Rough figures, taken from calculations and perturbed at random

1. alpha-aluminum oxide (R-3c), C_O–Zn_Al: approximate hybrid DFT (HSE06) (remark: C_O–Zn_Al(+5) may not be converged; C_O–Zn_Al(+3) has rearranged away from the named sites; the host may rearrange around C_O–Zn_Al(+5)) transition level above valence band (+5/+3) 0.92 eV
2. baddeleyite-type hafnia, S_O–F_i: approximate hybrid DFT (HSE06) (remark: S_O–F_i can rearrange into a lower defect) transition level above valence band (+1/-1) 2.52 eV
3. hexagonal La2O3 (P-3m1), Ge on La's site next to interstitial H: approximate hybrid DFT (HSE06) (remark: the host may rearrange around Ge_La–H_i(-2); some electrons of Ge_La–H_i(-3) may be the host's own; the host may rearrange around Ge_La–H_i(-3)) transition level above valence band (-2/-3) 5.04 eV